Estimates for ideal, clean interfaces

Crystal & Method & Remark & Work of separation W_sep [J/m^2] \\
\hline
NaHoS2(0001) [R-3m] on a CsPbF3(110) [Pm-3m] substrate & ML-estimated r²SCAN+rVV10 & - & 0.4 \\
MoO2(010) [P2_1/c] on a LiZn(111) [Fd-3m] substrate & ML-estimated r²SCAN+rVV10 & - & 1.4 \\
W(100) [Im-3m] on an AgInSe2(110) [I-42d] substrate & ML-estimated r²SCAN+rVV10 & this method failed a lab check: work of separation & 2.5 \\
Fm-3m NbC(100) on Fd-3m YRh2(111) & ML-estimated r²SCAN+rVV10 & - & 2.8 \\
TaSe3(001) [P2_1/m] on a NiAs(10-11) [P6_3/mmc] substrate & ML-estimated r²SCAN+rVV10 & - & 1.1 \\
Ni3C(10-14) [R-3c] on an YNiBi(110) [F-43m] substrate & ML-estimated r²SCAN+rVV10 & this method failed a lab check: work of separation & 2.9 \\
HfO2(111) [Fm-3m] on a MgV2O6(10-1) [C2/m] substrate & ML-estimated r²SCAN+rVV10 & - & 0.8 \\
interface between CoAl(110) and Zr-terminated orthorhombic perovskite-structured SrZrO3(010) & ML-estimated r²SCAN+rVV10 & this method failed a lab check: a work of adhesion's change between two substrates & 1.3 \\